Surrogate-model predictions

At the estimated r2SCAN+rVV10 level, fcc Ag(111) on pyrochlore Ca2Nb2O7(110) (remark: this method failed a lab check: work of separation) shows a work of interfacial separation of 0.49 J/m².

According to estimated r2SCAN+rVV10, 413 MAX phase AlTi4N3(0001) on hexagonal NdGa2(10-11) has a work of interfacial separation of 3.28 J/m².

At the estimated r2SCAN+rVV10 level, β-Mo2N(100) on bcc Mo(110) shows a work of interfacial separation of 4.36 J/m².

According to estimated r2SCAN+rVV10, P4/mmm FePt(001) on P42/mnm FeGa3(001) (remark: this method failed a lab check: work of separation) has a work of interfacial separation of 3.68 J/m².

According to estimated r2SCAN+rVV10, marcasite-type NiSb2(101) on cubic ScAl3(100) has a work of interfacial separation of 1.81 J/m².

According to estimated r2SCAN+rVV10, P63/mmc NbSe2(0001) on P-421c Pd4Se(100) has a work of interfacial separation of 1.61 J/m².

At the estimated r2SCAN+rVV10 level, cubic GaN(110) on orthorhombic HfGeTe4(010) shows a work of interfacial separation of 0.28 J/m².

At the estimated r2SCAN+rVV10 level, orthorhombic ScGe(001) on hexagonal MoC(10-10) shows a work of interfacial separation of 3.09 J/m².